Compound; Space group; Functional; Remark; Result
CuAl2/AlN (0001); -; ML-DFT (r2SCAN); -; interfacial energy γ 1.58 J m⁻²
monoclinic zinc tungsten oxide; -; ML-r2SCAN+U; -; CBM effective mass 1.48 mₑ
Pt5Al; C2/m; ML-DFT (r2SCAN); -; predicted E_gap 0.00 eV
Al (001)/OsB2 (210) interface; -; ML-r2SCAN+rVV10; this method failed a lab check; work of separation (WoS) 2.84 J m⁻²